Estimates, from a fitted model

For each compound: ML-estimated a lattice parameter [Å]; ML-estimated melting point [K]
ErMn$_{0.18}$Ru$_{1.82}$Si$_{2}$ [No. 139]: 4.23 2045
Cu$_{2}$MnSr$_{2}$As$_{2}$O$_{2}$ [No. 139]: 4.08 1426
Ba2PdGe3 [P6/mmm]: 8.2 1320
Nd$_{2}$SrO$_{4}$ [No. 88]: 7.1 2278
Cd$_{2}$Rb$_{6}$SC$_{4}$O$_{16}$ [No. 203]: 11.4 1079
RbMgBO3 [P213]: 6.9 1397
Nd$_{10}$O$_{19}$ [No. 86]: 5.17 2322
Pb$_{0.525}$Sr$_{0.475}$Zr$_{0.67}$Ti$_{0.33}$O$_{3}$ [No. 221]: 3.88 1852
Ru$_{3}$Si [No. 194]: 4.93 2071
Sb$_{10}$Se$_{3}$ [No. 166]: 4.34 824
Zn$_{0.83}$Co$_{0.17}$Fe$_{2}$O$_{4}$ [No. 227]: 8.6 1697
Re2O4Bi [R-3m]: 8.0 1438
Rb$_{0.78}$Li$_{0.22}$Ru$_{4}$O$_{8}$ [No. 87]: 9.8 1489
BiLiRb$_{2}$F$_{6}$ [No. 225]: 7.6 981
HScSrTe [P4/nmm]: 4.23 1543
CoYSrO$_{4}$ [No. 139]: 3.84 1938
NiIn$_{3}$Al$_{8}$Si$_{6}$ [No. 189]: 5.83 850
Fe$_{2}$SeF$_{4}$ [No. 166]: 7.7 1050
FeGeAs$_{2}$ [No. 122]: 5.33 1007
PdZnPr [No. 189]: 7.3 1222
IrCe$_{4}$ [No. 141]: 9.7 1029
Co$_{4}$NiO$_{8}$Zn [No. 227]: 8.9 1830
LuFe$_{6}$Si$_{6}$ [No. 191]: 5.40 1663
YCu5.34Ga6.66 [I4/mmm]: 8.3 1077
ZnBiBa [No. 194]: 4.77 1199
YCoEr [No. 186]: 7.6 1092
CoTmGe [No. 129]: 5.18 1752
ReMnSr$_{2}$O$_{6}$ [No. 225]: 7.1 1738
Sn$_{6}$Cu$_{6}$Zr [No. 191]: 6.19 1014
YbRh1.57Ni0.43Si2 [I4/mmm]: 4.11 1829
Au$_{0.8}$La$_{0.2}$Li$_{4}$ [No. 194]: 8.1 695
NiCeSb [No. 194]: 4.40 1553